Learned estimates of DFT results for materials that may not exist (not calculations).

With ML-DFT-r2SCAN, we obtain for amorphous cobalt-iron-scandium-boron (61 at.% Co, 21 at.% Fe, 5 at.% Sc and 13 at.% B) (remark: a learned potential made the glass) a mass density of 7.81 g cm⁻³.